Approximate values from a learned model for real and hypothetical materials:

Q: What does ML-HSEsol give for Mg3Se2S (space group #164)?
A: The predicted band-gap energy is 2.88 eV.

Task: estimate the ML model of a learned potential result for amorphous Ta0.7Ge0.24Sc0.06OxNy (N/(N+O) = 0.15).
Answer: density (d) 6.08 g/cm^3

Task: estimate the ML-r2SCAN meta-GGA result for Ir4Mg7La3 (space group #12).
Answer: predicted band-gap energy 0.00 eV

Q: What does ML-PBE0 give for barium yttrium oxide (space group #227)?
A: The static k value is 14.3.